# Estimates from a network trained on simulations for known or invented materials (not calculations)

[ML-r2SCAN with HSE06's shift] glassy Zr20.78P6.17Si4.55Al0.97O67.53 (remark: a learned potential made the glass; this method failed a lab check): predicted Tauc bandgap E_g = 5.4 eV
[ML-RPBE] LaPdGe3 in I4mm, (110) surface: E_ad of H using RPBE = 0.1 eV
[ML-HSE06 hybrid DFT] InSc2Se in Cmcm: predicted band gap = 0.0 eV
[ML-r2SCAN meta-GGA] NiHgF5 in C2/c: hole effective mass = 1.6 m_e
[ML-r2SCAN+rVV10] AcYNa2Se4 in P2/m: average electron effective mass = 0.6 m_e
[ML-r2SCAN meta-GGA] (023) ScCeSi3 surface in Cmcm: work function φ = 3.8 eV
[ML-r2SCAN meta-GGA] amorphous La41Pt40Si14Ti5 oxide (remark: a learned potential made the glass): formation energy = -2.6 eV per atom
[ML-r2SCAN meta-GGA] Zr in Al at 800 K: segregation free energy at grain boundaries (ΔF_seg) = -0.4 eV
[ML-HSE06 hybrid DFT] K2Se5 in I4/m: predicted band gap = 1.5 eV
[ML-r2SCAN+U] Cd12VSc11Te48 in P2/m: E_f = -0.7 eV per atom
[ML-r2SCAN meta-GGA] C4H4N2O3 in P21/c: hole effective mass = 8 m_e
[ML-r2SCAN+rVV10 with HSE06 band edges] P41212 SiO2(100) on I4/mmm Ca4Sb2O(001): valence-band offset (film minus the substrate) = -4.7 eV
[ML-r2SCAN+rVV10] glassy Hf25.7Zr4.3Si3.3O66.7 (remark: a learned potential made the glass): density = 8.3 g/cm^3
[ML-HSE06 hybrid DFT] BiBa4As3P in C2: predicted band gap = 0.5 eV
[ML-r2SCAN+rVV10] P63/mmc BN (0001)/Amm2 BaTiO3 (100) (remark: this method failed a lab check): separation work = 0.5 J m-2
[ML-RPBE] ErCuIn in P-62m, (10-10) surface: E_ad of H using RPBE = -0.7 eV